According to ML-r²SCAN+rVV10, the (10-1) facet of triclinic Te₂O₃F₂ in P-1, no. 2 (from the bulk band edges) has an ionization potential of 6.72 eV.
According to ML-DFT-r2SCAN, a neutral Cu vacancy (VCu) in hexagonal YCuTc in P-62m, no. 189 (Cu-rich regime) has a formation energy of 1.16 eV.